Estimated by a model fitted to DFT

surrogate r2SCAN+rVV10 predicts that the AuZn(111)/Cr₅B₃(001) interface has a work of separation per unit area of 3.55 J m-2. surrogate r2SCAN+rVV10 predicts that P63/mmc Pt2B(0001) on P-3m1 MgI2(0001) (remark: this method failed a lab check: work of separation) has a work of separation per unit area of 0.54 J m-2.